Cu2PbSe3 (Cc) by ML-r2SCAN -> vibrational free energy (298 K) -53 meV/atom
Rb2Pt3S4 (Fmmm) by ML-r2SCAN -> vibrational free energy (298 K) -32 meV/atom
MgPbTeO6 (P42nm) by ML-r²SCAN+U -> vibrational free energy (298 K) 45 meV/atom
Sc20Ti4Ge6Sb9 (P-1) by ML-r²SCAN+rVV10 -> vibrational free energy (298 K) -18 meV/atom
Ba2CuFeO6 (C2/m) by ML-r²SCAN+U -> vibrational free energy (298 K) 20 meV/atom
BaFeN2 (Cmce) by ML-r2SCAN -> vibrational free energy (298 K) 19 meV/atom
BaMnGe2S6 (C2/c) by ML-r2SCAN -> vibrational free energy (298 K) -13 meV/atom
MgSnP2 (Pbam) by ML-r2SCAN -> vibrational free energy (298 K) -2 meV/atom
Na4Be4ZnSeO10 (P-1) by ML-r2SCAN -> vibrational free energy (298 K) 60 meV/atom
Rb4CuTeO6 (P-1) by ML-r2SCAN -> vibrational free energy (298 K) 1 meV/atom
K2CuP (Cmcm) by ML-r2SCAN -> vibrational free energy (298 K) -37 meV/atom
Li2BaGeO4 (P63cm) by ML-r2SCAN -> vibrational free energy (298 K) 38 meV/atom
AgZn2BS4 (I-42m) by ML-r2SCAN -> vibrational free energy (298 K) 5 meV/atom
CoGaV3S8 (R3m) by ML-r2SCAN -> vibrational free energy (298 K) 14 meV/atom
ordered Cs0.5Rb0.5COF3 (P21/c) by ML-r2SCAN -> vibrational free energy (298 K) 29 meV/atom
Au4MoO4 (P2/c) by ML-r2SCAN -> vibrational free energy (298 K) -3 meV/atom
CuAl5Te4S4 (P1) by ML-r²SCAN+rVV10 -> vibrational free energy (298 K) -8 meV/atom
MgCdZnO3 (P3m1) by ML-r2SCAN -> vibrational free energy (298 K) 28 meV/atom
Mn7Ga3Ir7Se11 (F-43m) by ML-r2SCAN -> vibrational free energy (298 K) -27 meV/atom
CdC2 (Pna21) by ML-r2SCAN -> vibrational free energy (298 K) 56 meV/atom
cadmium germanium nitride (Pna21) by ML-r2SCAN -> vibrational free energy (298 K) 42 meV/atom
Ba2BiInTe5 (C2/m) by ML-r²SCAN+rVV10 -> vibrational free energy (298 K) -77 meV/atom
Ag2Al2Se3S (C2) by ML-r²SCAN+rVV10 -> vibrational free energy (298 K) -27 meV/atom
GaErS3 (R3c) by ML-r2SCAN -> vibrational free energy (298 K) -13 meV/atom
CuSnF6 (P-1) by ML-r2SCAN -> vibrational free energy (298 K) 15 meV/atom
Ca8Ta12Te19Se19 (Cc) by ML-r2SCAN -> vibrational free energy (298 K) -44 meV/atom
Ca4OI6 (P63mc) by ML-r²SCAN+rVV10 -> vibrational free energy (298 K) -52 meV/atom
Hg4Se2SO (P3m1) by ML-r2SCAN -> vibrational free energy (298 K) -63 meV/atom
Ba3Ni5Sn2Te5S30 (C2/c) by ML-r²SCAN+U -> vibrational free energy (298 K) -11 meV/atom
BCu7O12 (P21/m) by ML-r2SCAN -> vibrational free energy (298 K) 56 meV/atom
C7H11NO7 (P21) by ML-r²SCAN+rVV10 -> vibrational free energy (298 K) 188 meV/atom
Ca5Ga10Ni3Au2 (Pnma) by ML-r2SCAN -> vibrational free energy (298 K) -31 meV/atom